# A fitted model's guesses

When a film of VSb2 on Ge (111) is calculated with ML-r2SCAN with HSE06 band edges (remark: this method failed a lab check), the n-SBH is 0.67 eV.
When LaRh2 on Si(001) is calculated with ML-r2SCAN with HSE06 band edges (remark: this method failed a lab check), the n-SBH is 0.50 eV.
When a film of Rh2Si on 4H-SiC (0001) is calculated with ML-r2SCAN with HSE06 band edges (remark: this method failed a lab check), the n-SBH is 1.46 eV.
We ran ML-r2SCAN with HSE06 band edges on a film of LaNi3 on β-Ga2O3 (100) (remark: this method failed a lab check) and found that its n-SBH is 0.07 eV.
When a film of Re3B on Si (110) is calculated with ML-r2SCAN with HSE06 band edges (remark: this method failed a lab check), the n-SBH is 0.50 eV.
When a film of V3Pt on diamond (111) is calculated with ML-r2SCAN with HSE06 band edges (remark: this method failed a lab check), the n-SBH is 3.82 eV.
We ran ML-r2SCAN with HSE06 band edges on a film of CaAl2 on AlGaN2 (10-10) (remark: this method failed a lab check) and found that its n-SBH is 1.66 eV.
When a film of LaPb3 on β-Ga2O3 (100) is calculated with ML-r2SCAN with HSE06 band edges (remark: this method failed a lab check), the n-SBH is 0.20 eV.
When Ti5Ge3 on 6H-SiC(000-1) is calculated with ML-r2SCAN with HSE06 band edges (remark: this method failed a lab check), the n-SBH is 1.03 eV.
When a film of YH2 on 4H-SiC (000-1) is calculated with ML-r2SCAN with HSE06 band edges (remark: this method failed a lab check), the n-SBH is 2.28 eV.
We ran ML-r2SCAN with HSE06 band edges on AgZn on InGaP2(001) (remark: this method failed a lab check) and found that its n-SBH is 1.00 eV.
We ran ML-r2SCAN with HSE06 band edges on a film of ScB2 on Ge (100) (remark: this method failed a lab check) and found that its n-SBH is 0.41 eV.
When a film of Cr3Ge on O-terminated diamond (100) is calculated with ML-r2SCAN with HSE06 band edges (remark: this method failed a lab check), the n-SBH is 2.84 eV.
When a film of Ru2Si on GaN (000-1) is calculated with ML-r2SCAN with HSE06 band edges (remark: this method failed a lab check), the n-SBH is 0.78 eV.
When a film of TaAl3 on Si (110) is calculated with ML-r2SCAN with HSE06 band edges (remark: this method failed a lab check), the n-SBH is 0.45 eV.
We ran ML-r2SCAN with HSE06 band edges on a film of Ti3Rh5 on diamond (100) (remark: this method failed a lab check) and found that its n-SBH is 4.17 eV.